Values estimated by a neural network for real and hypothetical materials (not simulated directly):

Ti0.59Al0.22Mg0.19O1.7 glass
functional: ML-r²SCAN+rVV10
remark: a learned potential made the glass
mean coordination of the cations: 5.32

Hf0.47Nb0.26Si0.19La0.08O2.09 glass
functional: ML-r²SCAN+rVV10
remark: a learned potential made the glass
mean coordination of the cations: 5.77